Estimates from a network trained on simulations for real and hypothetical materials.

monoclinic YNb₃Sb₁₂ in P2/m; ML-r2SCAN meta-GGA; plasmonic figure of merit −ε′/ε″ at 633 nm 0.00
tetragonal Ba₉Al₄ in I4/m; ML-r2SCAN meta-GGA; plasmonic figure of merit −ε′/ε″ at 633 nm 0.14
monoclinic MoCu₄Pt in P2/m; ML-r2SCAN meta-GGA; plasmonic figure of merit −ε′/ε″ at 633 nm 0.29
rhombohedral Al₆In₁₅Co₄Cu₈Ag₁₅ in R3m; ML-r2SCAN meta-GGA; plasmonic figure of merit −ε′/ε″ at 633 nm 0.56
VCoAuPt in Pmmm; ML-r2SCAN meta-GGA; plasmonic figure of merit −ε′/ε″ at 633 nm 0.07
tetragonal SrBiGa₃ in I4mm; ML-r2SCAN meta-GGA; plasmonic figure of merit −ε′/ε″ at 633 nm 0.12
orthorhombic HfFe₃ in Pmm2; ML-r2SCAN meta-GGA; plasmonic figure of merit −ε′/ε″ at 633 nm 0.05
monoclinic Sc₃Ga₅CoCu₂ in P2/m; ML-r2SCAN meta-GGA; plasmonic figure of merit −ε′/ε″ at 633 nm 0.04
orthorhombic InW₃ in Pmm2; ML-r2SCAN meta-GGA; plasmonic figure of merit −ε′/ε″ at 633 nm 0.00
tetragonal Y₂Rh₃ZnGe₄ in P4̄m2; ML-r2SCAN meta-GGA; plasmonic figure of merit −ε′/ε″ at 633 nm 0.42
tetragonal MnBa₅Ge in P4/mmm; ML-r2SCAN meta-GGA; plasmonic figure of merit −ε′/ε″ at 633 nm 0.08
tetragonal HfMo₄Ni in P4/mmm; ML-r2SCAN meta-GGA; plasmonic figure of merit −ε′/ε″ at 633 nm 0.10